Machine-learning estimates, not calculations

Formula; System; Functional; Binding energy (positive if they attract) (Fermi level at the conduction band's bottom) [eV]
4H-SiC; arsenic replacing a carbon atom paired with a H_i interstitial; estimated HSE06; 0.77